Ga7InSb8 (F-43m), (110) surface, from the bulk band edges
functional: ML-HSE
IP: 4.77 eV

orthorhombic Th2MgTi3P2O16 (1 0 0) surface (No. 65), from the bulk band edges
functional: ML-r²SCAN
IP: 7.11 eV

orthorhombic sodium magnesium vanadium oxide NaMgVO4 (1 0 0) surface (No. 62), from the bulk band edges
functional: ML-HSE
IP: 6.60 eV

MgCd2BeS4 (I-4), (211) surface, from the bulk band edges
functional: ML-HSE
IP: 6.97 eV

monoclinic BaHo4Si5O17 (0 0 1) surface (No. 11), from the bulk band edges
functional: ML-HSE
remark: 4f levels left out
IP: 7.47 eV

CuInTeO6 (P42nm), (100) surface, from the bulk band edges
functional: ML-r²SCAN
IP: 7.88 eV

monoclinic sodium copper scandium chloride NaCuScCl5 (0 1 0) surface (No. 15), from the bulk band edges
functional: ML-HSE
IP: 6.29 eV

tetragonal LiNd(SeO4)2 (1 1 0) surface (No. 80), from the bulk band edges
functional: ML-HSE
remark: 4f levels left out
IP: 9.57 eV

monoclinic SnAs2O5 (1 0 -1) surface (No. 10), from the bulk band edges
functional: ML-HSE
IP: 6.90 eV

monoclinic CaSnSiO5 (1 1 -2) surface (No. 15), from the bulk band edges
functional: ML-r²SCAN
IP: 7.63 eV

orthorhombic rubidium manganese sulfide Rb2Mn3S4 (2 1 1) surface (No. 72), from the bulk band edges
functional: ML-r2SCAN+rVV10
IP: 4.58 eV

CoHfO3 (P21/c), (010) surface, from the bulk band edges
functional: ML-r2SCAN+U
IP: 6.14 eV